Machine-learning estimates for real and hypothetical materials (not first-principles results):

When the (0001) facet of Si2C3H6 in R-3c (from the bulk band edges) is calculated with ML-DFT (r2SCAN), the ionisation energy is 4.63 eV.

We ran ML-DFT (r2SCAN) on the (100) facet of RbEr3H10 in Fm-3m (from the bulk band edges) (remark: 4f levels left out) and found that its ionisation energy is 4.01 eV.

We ran ML-DFT (r2SCAN) on the (100) surface of Mg2PaN3 in C2/c (from the bulk band edges) and found that its ionisation energy is 3.70 eV.

When the (110) facet of lithium orthoantimonate (Li3SbO4) in I-43m (from the bulk band edges) is calculated with ML-hybrid DFT (HSE06), the ionisation energy is 7.50 eV.

We ran ML-r2SCAN+rVV10 on the (100) facet of Tm(OH)2Cl in P2_1/m (from the bulk band edges) (remark: 4f levels left out) and found that its ionisation energy is 7.55 eV.

When the (201) facet of Y2HfO5 in Pnma (from the bulk band edges) is calculated with ML-DFT (r2SCAN), the ionisation energy is 6.41 eV.

We ran ML-DFT (r2SCAN) on the (0001) facet of Sr3Ho4O9 in R32 (from the bulk band edges) (remark: 4f levels left out) and found that its ionisation energy is 2.33 eV.

When the (10-11) facet of Rb4BeAs2 in R-3m (from the bulk band edges) is calculated with ML-hybrid DFT (HSE06), the ionisation energy is 2.40 eV.

When the (110) facet of LiTlS2 in I-42d (from the bulk band edges) is calculated with ML-hybrid DFT (HSE06), the ionisation energy is 6.66 eV.

We ran ML-r2SCAN+rVV10 on the (11-20) facet of HgCdOS in R3m (from the bulk band edges) and found that its ionisation energy is 5.72 eV.

When the (012) facet of SrLaYScO5Cl in Pcca (from the bulk band edges) is calculated with ML-r2SCAN+rVV10, the ionisation energy is 5.63 eV.

We ran ML-r2SCAN+U on the (-311) surface of Li5Mn4V3Ni3Ru5O20 in P-1 (from the bulk band edges) and found that its ionisation energy is 4.04 eV.